Values estimated by a neural network for known or invented materials

CdGd2O4 (space group Pnma); ML-HSE06, on the structure from r2SCAN; electronic permittivity 3.98